crystal & space group & method & remark & result \\
\hline
In0.6875Ga0.3125As/In0.75Al0.25As on InAs(110) & - & ML-HSE06 with spin–orbit coupling & this method failed a lab check & barrier height for holes going from the first layer to the second layer 0.14 eV \\
CsLa2Bi2O7 & I4mm & ML-r2SCAN & - & G 38.3 GPa \\
Zr(10-11) (P6_3/mmc)/HfMnO4(001) (P-1) [baddeleyite (001)] & - & ML-r²SCAN+rVV10 with HSE06 band edges & this method failed a lab check & electron Schottky barrier 0.25 eV \\
Cr5(HF2)2F8 & P1 & ML-HSE06, on the structure from r²SCAN & - & high-frequency relative permittivity 2.32 \\